Surrogate-model predictions

With ML-predicted r²SCAN+rVV10, we obtain for Cu3Au-type VIr3(100) with a tetragonal Ni3P(100) overlayer a W_sep of 4.7 J/m2.
With ML-predicted r²SCAN+rVV10, we obtain for cubic Fe(110) with a tetragonal V3B2(100) overlayer a W_sep of 5.1 J/m2.
With ML-predicted r²SCAN+rVV10, we obtain for Fm-3m Cu(110) on P42/mnm MgF2(110) (remark: this method failed a lab check: work of separation) a W_sep of 0.6 J/m2.
With ML-predicted r²SCAN+rVV10, we obtain for cubic SrPd2(100) with a hexagonal Ta2AlC(0001) overlayer a W_sep of 3.4 J/m2.